Calculated results with some random noise added

1. wurtzite AlN, Ti on Al's site next to interstitial H: approximate HSE06 binding energy (positive if they attract) (Fermi level at the conduction band's bottom) 0.12 eV